Estimated by a model fitted to DFT

We ran surrogate HSE on the (Fe_Hf + Ti_Hf) complex in monoclinic HfO2 (remark: shallow levels aren't counted) and found that its (+/2+) CTL above the VBM is 0.22 eV.